Estimates, from a fitted model

Columns: ML-estimated band gap [electronvolts]; ML-estimated volume modulus [GPa]
Ca2.8Ba4.2HfB6O18 | 5.43 74
K0.9Na0.1LuSe2 | 3.20 41
Ag6PSe0.3S4.7Br | 1.94 44
C4FeH6S6 [P2_1/c] | 2.59 14
Mn0.95Ge0.05Pb2O4 | 1.73 53
GaVO4 | 3.03 110
Tl0.635Ga0.62Ge0.375Te0.05S1.95 [I-42d] | 2.63 29
Mn2PAsO7 | 4.33 110
Cd0.69Zn0.31S0.5Se0.5 | 2.28 60
CaZn3S4 | 3.55 63
Mg0.85Ni0.15V2O6 | 2.05 73
PrInS3 | 1.59 75
Mg2Ag2Se3 [P21/c] | 1.71 54
CoI3O9 | 3.08 35
BaZnSeCl | 3.04 38
FeI3 | 2.65 13
Ca0.34Zn0.66O | 3.92 110
ZnTl2Se4 [I-42m] | 1.07 32
In0.5P0.64Ga0.36As0.5 | 1.16 64
CsNaN2O6 | 4.12 20
BaNa2Si0.02Sn0.98S4 | 3.23 30
LaPSe | 0.96 72
PbSe0.9Na0.1 | 0.53 47
Mg2SiSe4 | 3.02 51